Calculated results with some random noise added

With approximate HSE06, we obtain for carbon in place of one oxygen atom next to sulfur at an oxygen site in monoclinic HfO2 in P21/c (remark: a level of C_O–S_O may be missing) a 0/-2 ionization level above the VBM of 3.91 eV.